Approximate values from a learned model for possibly hypothetical materials

With ML-r2SCAN meta-GGA, we obtain for HfGe on ZnS(001) an interface energy per unit area of -0.06 J/m^2.
Calculations on gadolinium monosilicide/aluminum nitride (0001) with ML-r2SCAN meta-GGA yield an interface energy per unit area of 1.73 J/m^2.
Calculations on a-Sb0.52Te0.25Si0.18Ge0.05 with ML-r2SCAN meta-GGA (remark: a learned potential made the glass) yield a static relative permittivity of 29.9.
With ML-r²SCAN+rVV10, we obtain for monoclinic LaAgAs2O5 [No. 14] a formation enthalpy of -1.94 eV atom⁻¹.
With ML-r²SCAN+rVV10, we obtain for a-Zr0.47Si0.28Y0.25O1.88 (remark: a learned potential made the glass) a Young's modulus of 111 GPa.
Calculations on Zn and Sn on each other's sites in Na2ZnSnO4 [P2/m] (charge: 0) with ML-r²SCAN+rVV10 yield a defect formation energy E_form of a closely spaced antisite pair of 0.73 eV.
Calculations on Zr2Ni/α-Ga2O3 (0001) with ML-r2SCAN meta-GGA yield an interface energy per unit area of -4.91 J/m^2.
With ML-r²SCAN+rVV10, we obtain for hexagonal HfBeSi(0001) [No. 194] a workfunction of 3.80 eV.
Calculations on a H_i center in monoclinic InBS3 [No. 8] with ML-DD-RSH-CAM (remark: further charges may be stable) yield an acceptor level (−/0) above E_v of 2.20 eV.
With ML-r2SCAN meta-GGA, we obtain for Ni3Cu in contact with alumina, with 7 interfacial O atoms per nm² (remark: a learned potential made the glass; this method failed a lab check) an eWF of 6.07 eV.
Calculations on trigonal Ca2PtAg(10-13) [No. 157] with an ML model of the study of adsorption in HSE06 (starting from r²SCAN's structures) yield a HSE06-calculated sulfur adsorption energy ΔE_S of -2.24 eV.
With ML-r²SCAN+rVV10, we obtain for a-Se0.56Al0.37Te0.07 (remark: a learned potential made the glass) an E_form of -0.80 eV atom⁻¹.
With ML-r2SCAN meta-GGA, we obtain for monoclinic Ca7MgBi13Pd3 [No. 6] a formation enthalpy of -0.62 eV atom⁻¹.
Calculations on monoclinic AgBeInSe3 [No. 8] with ML-r2SCAN meta-GGA yield a modulus of elasticity in shear of 21.8 GPa.
Calculations on single-layer palladium disulfide in contact with osmium (0001) with ML-r²SCAN+rVV10 with HSE06 band edges (remark: this method failed a lab check) yield an electron injection barrier of 0.80 eV.
Calculations on orthorhombic Ca5Sr3Zr8O24 [No. 26] (temperature: 300) with ML-r2SCAN meta-GGA yield an average lattice thermal conductivity κ_L at 300 K without isotope scattering (Boltzmann transport equation, r2SCAN) of 2.14 W/m-K.
With ML-r2SCAN meta-GGA, we obtain for ZnSc2S4 [P4/mmm] a bulk modulus of 86 GPa.
Calculations on orthorhombic Sr3Pt3Ga2 [No. 63] with ML-r2SCAN meta-GGA yield a formation enthalpy of -0.88 eV atom⁻¹.
Calculations on a-Ti0.5Zr0.26Al0.24O1.88 with ML-r²SCAN with HSE06's shift (remark: a learned potential made the glass; this method failed a lab check) yield an estimated Tauc gap energy E_T of 4.21 eV.
With ML-r²SCAN with hybrid band edges, we obtain for the P0.8Hf0.2O2.06N0.23/4H-SiC interface (remark: a learned potential made the glass; this method failed a lab check) an electron injection barrier of 3.70 eV.
Calculations on the monoclinic Ni3Sn4 (100)/hexagonal boron nitride (0001) interface with ML-r²SCAN+rVV10 with HSE06 band edges (remark: this method failed a lab check) yield an electron injection barrier of 2.25 eV.
Calculations on Zr2B3S [P4mm] with ML-r2SCAN meta-GGA yield a bare plasma frequency ω_pl of 4.27 eV.
Calculations on a-Ge0.96Al0.03Si0.01Ox with ML-r²SCAN with HSE06's shift (remark: a learned potential made the glass; this method failed a lab check) yield an estimated Tauc gap energy E_T of 4.88 eV.
With ML-r²SCAN+rVV10, we obtain for the (101) surface of MgHgIn2 [P4/mmm] a workfunction of 4.01 eV.